BaGaNi4AgF14 in Ibam, No. 72; ML-r2SCAN+U; enthalpy of formation: -2.61 eV/atom
YZr2Sr in P4mm, No. 99; ML-DFT-r2SCAN; enthalpy of formation: 0.13 eV/atom
LaRhPtAl5 in Imm2, No. 44; ML-DFT-r2SCAN; enthalpy of formation: -0.91 eV/atom
Tc25Ir10Pd2Pt3 in Pm, No. 6; ML-DFT-r2SCAN; enthalpy of formation: -0.18 eV/atom
scandium(III) sulfide in I-42d, No. 122; ML-DFT-r2SCAN; enthalpy of formation: -2.09 eV/atom
Hf3MoC4 in Pm-3m, No. 221; ML-DFT-PBEsol; enthalpy of formation: -0.71 eV/atom
Zn4Ni5Ag9 in Cmmm; ML-DFT-r2SCAN; enthalpy of formation: 0.04 eV/atom
Cs8C3SeZr4 in R-3m, No. 166; ML-r2SCAN+rVV10; enthalpy of formation: -0.27 eV/atom
ZrGa3In2 in Cmmm, No. 65; ML-DFT-r2SCAN; enthalpy of formation: -0.21 eV/atom
Sr2Nb8Se11 in I4/mmm, No. 139; ML-DFT-PBEsol; enthalpy of formation: -1.05 eV/atom
LiCuSb in P-6m2, No. 187; ML-DFT-r2SCAN; enthalpy of formation: -0.30 eV/atom
HgMgGe2As4 in I-42m, No. 121; ML-DFT-HSE06; enthalpy of formation: -0.14 eV/atom
GePbBr4 in C2/m, No. 12; ML-r2SCAN+U+rVV10; enthalpy of formation: -0.78 eV/atom
C4H12O10Ba in P-1; ML-r2SCAN+rVV10; enthalpy of formation: -1.15 eV/atom
Mo3Ge2Si4 in I4/mmm, No. 139; ML-DFT-r2SCAN; enthalpy of formation: -0.32 eV/atom
Hf4ZrC4 in Cm, No. 8; ML-DFT-r2SCAN; enthalpy of formation: -1.00 eV/atom